Surrogate-model predictions for possibly hypothetical materials (not simulated directly).

| Formula | Method | Remark | Density [g/cm³] |
|---|---|---|---|
| amorphous Ge22Sb34Se33Te11 | ML-r2SCAN+rVV10 | a learned potential made the glass | 5.36 |
| amorphous Co66Ta34 | ML-r²SCAN | a learned potential made the glass | 12.76 |
| amorphous Co–Y–B (41 at.% Co, 25 at.% Y and 34 at.% B) | ML-r²SCAN | a learned potential made the glass | 6.11 |
| amorphous InZnSnSiOx (In:Zn:Sn:Si = 37:32:26:5) | ML-r2SCAN+rVV10 | a learned potential made the glass | 6.28 |
| amorphous Ga–As–Te (15 at.% Ga, 46 at.% As and 39 at.% Te) | ML-r2SCAN+rVV10 | a learned potential made the glass | 5.22 |
| amorphous ZrWOx (Zr:W = 58:42) | ML-r2SCAN+rVV10 | a learned potential made the glass | 5.72 |
| amorphous P30Ge29Mo23Zr18 oxide | ML-r2SCAN+rVV10 | a learned potential made the glass | 3.86 |
| amorphous ZrTiLaOx (Zr:Ti:La = 67:19:14) | ML-r2SCAN+rVV10 | a learned potential made the glass | 5.37 |
| amorphous SiAlZnOx (Si:Al:Zn = 67:20:13) | ML-r2SCAN+rVV10 | a learned potential made the glass | 2.60 |
| amorphous Si57Ba26B9Sc8 oxide | ML-r2SCAN+rVV10 | a learned potential made the glass | 3.42 |
| amorphous NbHfTiTaOx (Nb:Hf:Ti:Ta = 71:14:10:5) | ML-r2SCAN+rVV10 | a learned potential made the glass | 4.95 |
| amorphous B40Ni31Al29 oxynitride with 45% N | ML-r2SCAN+rVV10 | a learned potential made the glass | 3.23 |